Properties predicted by machine learning (not calculations):

crystal & space group & method & direct absorption onset at α = 10 μm⁻¹ [eV] \\
\hline
In$_{2}$Ge$_{2}$S$_{3}$ & I2$_{1}$3 & ML-r2SCAN+rVV10 shifted to the HSE06 gap & 1.89 \\
Cs3Y3NpS8 & R-3m & ML-r2SCAN+rVV10 shifted to the HSE06 gap & 4.31 \\
ThIBr$_{2}$ & P6$_{3}$/mmc & ML-r2SCAN+rVV10 shifted to the HSE06 gap & 1.58 \\
SrMgTe$_{2}$ & Cmm2 & ML-r2SCAN+rVV10 shifted to the HSE06 gap & 3.60 \\
Cs$_{3}$GdDy$_{2}$Se$_{3}$S$_{3}$ & R3m & ML-r2SCAN+rVV10 shifted to the HSE06 gap & 3.53 \\
Ag3AsS4 & Pmn21 & ML-r2SCAN shifted to the HSE06 gap & 2.47 \\
La$_{3}$MnGaSe$_{7}$ & P6$_{3}$ & ML-r2SCAN shifted to the HSE06 gap & 3.10 \\
Na$_{3}$Zn$_{2}$WS$_{3}$O$_{3}$ & C2/m & ML-r2SCAN shifted to the HSE06 gap & 3.04 \\
Fr$_{3}$NbF$_{6}$ & Immm & ML-r2SCAN+U shifted to the HSE06 gap & 6.98 \\
Bi$_{2}$CuZrO$_{6}$ & P2$_{1}$/c & ML-r2SCAN+U shifted to the HSE06 gap & 3.59 \\
C$_{12}$H$_{8}$CdN$_{2}$O$_{4}$S & P$\bar{4}$2$_{1}$m & ML-r2SCAN+rVV10 shifted to the HSE06 gap & 3.74 \\
ordered Cs$_{0.75}$K$_{0.25}$H & I4/mmm & ML-r2SCAN+rVV10 shifted to the HSE06 gap & 3.97 \\
NaBi2I3O11 & P21/c & ML-r2SCAN shifted to the HSE06 gap & 4.72 \\
CdInScTe$_{3}$Se & P1 & ML-r2SCAN+rVV10 shifted to the HSE06 gap & 2.50 \\
K$_{3}$Na$_{2}$CuSn$_{2}$Ru$_{2}$O$_{12}$ & P$\bar{1}$ & ML-r2SCAN shifted to the HSE06 gap & 2.25 \\
V2SiO4 & C2/m & ML-r2SCAN+U shifted to the HSE06 gap & 4.02 \\